A fitted model's guesses for known or invented materials.

Calculations on R-3m CdCl2(0001) on Fm-3m PbS(110), fit 2 with ML-r2SCAN+rVV10 with HSE06 band edges yield a valence offset (film less substrate) of -4.29 eV.
With ML-r2SCAN+rVV10 with HSE06 band edges, we obtain for AlF₃(011̄2) (R3̄c) on a MoS₂(0001) (P6₃/mmc) substrate a valence offset (film less substrate) of -7.10 eV.
Calculations on CdF₂(111) (Fm3̄m) on a BN(0001) (P6₃/mmc) substrate, coincidence cell 2 with ML-r2SCAN+rVV10 with HSE06 band edges yield a valence offset (film less substrate) of -2.85 eV.
With ML-r2SCAN+rVV10 with HSE06 band edges, we obtain for C(100) (Fd3̄m) on a PbTiO₃(210) (P4mm) substrate a valence offset (film less substrate) of 0.98 eV.
With ML-r2SCAN+rVV10 with HSE06 band edges, we obtain for NaRhO₂(0001) (R3̄m) on a RuAs₂(010) (Pnnm) substrate a valence offset (film less substrate) of -0.27 eV.
With ML-r2SCAN+rVV10 with HSE06 band edges, we obtain for I41/amd Mg2NF(101) on Pm-3m Ca3BiN(110) a valence offset (film less substrate) of -2.55 eV.
Calculations on Pmc21 AlGaN2(100) [wurtzite (11-20)] on Fmmm Rb2P3(111) with ML-r2SCAN+rVV10 with HSE06 band edges yield a valence offset (film less substrate) of -2.09 eV.
Calculations on Sr₂Ta₂O₇(010) (Cmcm) on a FeAlO₃(101̄4) (R3̄) substrate with ML-r2SCAN+rVV10 with HSE06 band edges yield a valence offset (film less substrate) of -0.76 eV.
Calculations on P-3m1 SnSe2(0001) on P21/m PbTi3O7(001) with ML-r2SCAN+rVV10 with HSE06 band edges yield a valence offset (film less substrate) of 0.16 eV.
With ML-r2SCAN+rVV10 with HSE06 band edges, we obtain for FeS₂(100) (Pa3̄) on a Ba₂OTe(001) (P4/nmm) substrate a valence offset (film less substrate) of -1.00 eV.
Calculations on Zr₃GeO₈(101) (I4̄2m) on a LiF(100) (Fm3̄m) substrate with ML-r2SCAN+rVV10 with HSE06 band edges yield a valence offset (film less substrate) of 2.74 eV.
With ML-r2SCAN+rVV10 with HSE06 band edges, we obtain for Rb₂TeCl₆(110) (Fm3̄m) on a TiO₂(110) (P4₂/mnm) substrate a valence offset (film less substrate) of 0.59 eV.